Estimates for ideal, clean interfaces

Task: estimate the surrogate r2SCAN+rVV10 result for La(111) [Fm-3m] grown on YZn(111) [Pm-3m].
Answer: separation work 2.05 J m⁻²

Q: What does surrogate r2SCAN+rVV10 give for Pd$_{7}$Se$_{2}$(001) [P2$_{1}$/c] grown on AlP(100) [F-43m] (remark: this method failed a lab check: work of separation)?
A: The separation work is 3.12 J m⁻².

Task: estimate the surrogate r2SCAN+rVV10 result for NbGa$_{3}$(101) [I4/mmm] grown on Ag$_{2}$F(01-11) [P-3m1].
Answer: separation work 2.05 J m⁻²

Task: estimate the surrogate r2SCAN+rVV10 result for Ru(0001) [P6$_{3}$/mmc] grown on ThN(100) [Fm-3m].
Answer: separation work 2.93 J m⁻²

Task: estimate the surrogate r2SCAN+rVV10 result for ThRh$_{3}$(111) [Pm-3m] grown on Zr$_{2}$InN(0001) [P6$_{3}$/mmc].
Answer: separation work 4.39 J m⁻²

Q: What does surrogate r2SCAN+rVV10 give for Mo$_{3}$B$_{2}$(110) [P4/mbm] grown on Ir(111) [Fm-3m]?
A: The separation work is 5.79 J m⁻².

Task: estimate the surrogate r2SCAN+rVV10 result for Ru(0001) in contact with MgCO$_{3}$(10−14) (remark: this method failed a lab check: a work of adhesion's change between two substrates).
Answer: ideal work of separation (W$_{sep}$) 0.7 J m⁻²

Task: estimate the surrogate r2SCAN+rVV10 result for Ta$_{3}$B$_{2}$(110) [P4/mbm] grown on WB(001) [I4$_{1}$/amd].
Answer: separation work 5.43 J m⁻²

Q: What does surrogate r2SCAN+rVV10 give for Au(110) [Fm-3m] grown on CuGaSe$_{2}$(101) [I-42d] (remark: this method failed a lab check: work of separation)?
A: The separation work is 1.11 J m⁻².

Task: estimate the surrogate r2SCAN+rVV10 result for Ti$_{4}$O$_{5}$(100) [I4/m] grown on WB$_{2}$(0001) [P6$_{3}$/mmc].
Answer: separation work 3.7 J m⁻²

Task: estimate the surrogate r2SCAN+rVV10 result for PdCu$_{3}$(100) [Pm-3m] grown on CsAu(100) [Pm-3m] (remark: this method failed a lab check: work of separation).
Answer: separation work 1.46 J m⁻²

Task: estimate the surrogate r2SCAN+rVV10 result for TiAl$_{3}$(112) [I4/mmm] grown on ScPO$_{4}$(110) [I4$_{1}$/amd] (remark: this method failed a lab check: work of separation).
Answer: separation work 0.83 J m⁻²

Task: estimate the surrogate r2SCAN+rVV10 result for NiGe(001) [Pnma] grown on Nb$_{2}$Se(001) [C2/m].
Answer: separation work 1.37 J m⁻²

Task: estimate the surrogate r2SCAN+rVV10 result for Mo$_{3}$Ge(100) [Pm-3n] grown on K$_{2}$PdCl$_{4}$(001) [P4/mmm] (remark: this method failed a lab check: work of separation).
Answer: separation work 1.62 J m⁻²

Task: estimate the surrogate r2SCAN+rVV10 result for Fm-3m CeO2(111) on Fm-3m K2Te(111).
Answer: separation work 0.28 J m⁻²

Q: What does surrogate r2SCAN+rVV10 give for Mg$_{3}$Sb$_{2}$(0001) [P-3m1] grown on Tl$_{2}$O(0001) [R-3m]?
A: The separation work is 0.43 J m⁻².

Task: estimate the surrogate r2SCAN+rVV10 result for Cu$_{2}$ZnGeSe$_{4}$(103) [I-42m] grown on AlAs(110) [F-43m].
Answer: separation work 0.69 J m⁻²

Task: estimate the surrogate r2SCAN+rVV10 result for P63/mmc Hf2S(0001) on Fm-3m YH2(111).
Answer: separation work 2.25 J m⁻²

Task: estimate the surrogate r2SCAN+rVV10 result for C(100) [Fd-3m] grown on Cu$_{2}$ZnSnSe$_{4}$(100) [I-4].
Answer: separation work 2.17 J m⁻²

Task: estimate the surrogate r2SCAN+rVV10 result for CrO$_{2}$(101) [P4$_{2}$/mnm] grown on MgTiO$_{3}$(0001) [R-3] (remark: this method failed a lab check: work of separation).
Answer: separation work 1.16 J m⁻²

Task: estimate the surrogate r2SCAN+rVV10 result for CoSi(110) [P2$_{1}$3] grown on CuGaTe$_{2}$(110) [I-42d] (remark: this method failed a lab check: work of separation).
Answer: separation work 1.16 J m⁻²

Task: estimate the surrogate r2SCAN+rVV10 result for I4/mcm TlInTe2(110) on Fm-3m Li2S(111).
Answer: separation work 0.28 J m⁻²

Task: estimate the surrogate r2SCAN+rVV10 result for Sc$_{2}$C(10-10) [P-3m1] grown on GdVO$_{4}$(100) [I4$_{1}$/amd] (remark: this method failed a lab check: work of separation).
Answer: separation work 2.04 J m⁻²

Task: estimate the surrogate r2SCAN+rVV10 result for Ba$_{3}$In$_{2}$O$_{6}$(001) [I4/mmm] grown on RbAu(110) [Pm-3m].
Answer: separation work 0.47 J m⁻²